Estimates, from a fitted model

For each compound: ML-estimated band gap [eV]; ML-estimated thermal conductivity [W m⁻¹ K⁻¹]; ML-estimated linear thermal expansion coefficient [ppm/K]
LaCd3Sb3 = 0.14, 1.5, 12.7
H6BSiN3F4 = 7.19, 1.8, 26.4
K2Ba5P4O16 = 7.00, 1.9, 19.2
Cs2SnCl5.1Br0.9 = 4.15, 0.64, 39.6
Sr3Zn2Ti2N6 = 2.07, 2.6, 9.7
CsInTmAgS4 = 2.36, 0.76, 15.3
BaY2S4 = 2.95, 1.9, 11.7
RbSmPdO3 = 1.68, 2.7, 12.2